Neural-network predictions for possibly hypothetical materials (not first-principles results).

ML-r2SCAN+rVV10 gives monoclinic SbCl₂ (space group C2/m) an energy separation between the two highest valence bands of 0.52 eV.
ML-r2SCAN+rVV10 predicts that hexagonal Sr₉Zn₃Sb₆Se₂O (space group P6₃/mcm) has an energy separation between the two highest valence bands of 0.00 eV.
ML-r2SCAN meta-GGA gives BaLaScIn2Te7 (space group P1) an energy separation between the two highest valence bands of 0.14 eV.
ML-r2SCAN+rVV10 predicts that orthorhombic Ca₃PbSe₄ (space group Pmmm) has an energy separation between the two highest valence bands of 1.04 eV.
ML-r2SCAN meta-GGA gives RaLu2O4 (space group I41/a) an energy separation between the two highest valence bands of 0.00 eV.
ML-r2SCAN meta-GGA gives YHoHg4B2O10 (space group P4mm) an energy separation between the two highest valence bands of 0.02 eV.
ML-r2SCAN meta-GGA gives monoclinic Zn(HSeO₃)₂ (space group P2₁/c) an energy separation between the two highest valence bands of 0.00 eV.
ML-r2SCAN+rVV10 gives monoclinic CdF₂·2H₂O (space group C2/m) an energy separation between the two highest valence bands of 0.27 eV.
ML-r2SCAN+rVV10 gives MgCl2 (space group P42/mnm) an energy separation between the two highest valence bands of 0.04 eV.
ML-r2SCAN meta-GGA predicts that monoclinic La₃AlN₂O₁₁ (space group P2₁) has an energy separation between the two highest valence bands of 0.00 eV.
ML-r2SCAN+rVV10 gives tetragonal K₂Na₂TeSe (space group P4mm) an energy separation between the two highest valence bands of 0.00 eV.
ML-r2SCAN meta-GGA gives trigonal Sr₅Ir₂O₉ (space group P321) an energy separation between the two highest valence bands of 0.00 eV.
ML-r2SCAN meta-GGA gives monoclinic magnesium sulfate (space group P2₁/c) an energy separation between the two highest valence bands of 0.00 eV.
ML-r2SCAN+rVV10 predicts that Ba2SnS3 (space group Immm) has an energy separation between the two highest valence bands of 1.21 eV.
ML-r2SCAN+rVV10 predicts that monoclinic C₉H₁₂BNO₄ (space group P2₁) has an energy separation between the two highest valence bands of 0.00 eV.
ML-r2SCAN+rVV10 gives tetragonal LiInPo₂ (space group I4/mcm) an energy separation between the two highest valence bands of 0.00 eV.
ML-r2SCAN meta-GGA predicts that double perovskite Cs₂KBiF₆ has an energy separation between the two highest valence bands of 2.09 eV.
ML-r2SCAN meta-GGA gives Rb2TlPaF8 (space group I-4m2) an energy separation between the two highest valence bands of 1.55 eV.
ML-r2SCAN+rVV10 gives triclinic Gd₄H₅Se₂O₃P (space group P1̄) an energy separation between the two highest valence bands of 0.17 eV.
ML-r2SCAN meta-GGA predicts that orthorhombic KCa₄(BO₃)₃ (space group Ama2) has an energy separation between the two highest valence bands of 0.01 eV.
ML-r2SCAN meta-GGA predicts that triclinic ScGaS₂O (space group P1) has an energy separation between the two highest valence bands of 0.19 eV.
ML-r2SCAN+rVV10 gives Sb4Te3Se15 (space group I-4) an energy separation between the two highest valence bands of 0.02 eV.
ML-r2SCAN meta-GGA predicts that monoclinic Cs₂CaCeO₄ (space group P2/m) has an energy separation between the two highest valence bands of 0.21 eV.
ML-r2SCAN+rVV10 gives orthorhombic BaScAgSe₃ (space group Cmcm) an energy separation between the two highest valence bands of 0.03 eV.
ML-r2SCAN+rVV10 predicts that triclinic H₇C₁₀N (space group P1̄) has an energy separation between the two highest valence bands of 0.25 eV.
ML-r2SCAN+rVV10 gives triclinic C₁₂H₁₂ICl₃O (space group P1̄) an energy separation between the two highest valence bands of 0.04 eV.
ML-r2SCAN+rVV10 predicts that monoclinic C₂H₈PCl (space group P2₁/m) has an energy separation between the two highest valence bands of 0.00 eV.
ML-r2SCAN meta-GGA gives monoclinic Cd₃Ti₄Ta₄O₂₁ (space group C2/c) an energy separation between the two highest valence bands of 0.00 eV.
ML-r2SCAN+rVV10 predicts that triclinic Si₁₁H₁₂N₄O (space group P1̄) has an energy separation between the two highest valence bands of 0.12 eV.
ML-r2SCAN+rVV10 predicts that orthorhombic Zn₂HfGeO₆ (space group Cmce) has an energy separation between the two highest valence bands of 0.05 eV.
ML-r2SCAN+rVV10 gives orthorhombic RbKAu₂Se₂ (space group Amm2) an energy separation between the two highest valence bands of 0.66 eV.
ML-r2SCAN meta-GGA gives orthorhombic Cs₃La(BO₃)₂ (space group Pnnm) an energy separation between the two highest valence bands of 0.00 eV.